Values estimated by a neural network for real and hypothetical materials (not simulated directly).

We ran ML-r2SCAN+rVV10 with HSE06 band edges on the Cd(10-10)/monolayer GaSe junction (remark: this method failed a lab check) and found that its n-type Schottky barrier height is 0.7 eV.
When SrSbF7 (P21/m, #11) is calculated with ML-DFT-r2SCAN (remark: without LO-TO splitting), the highest Γ-point phonon frequency is 668 cm⁻¹.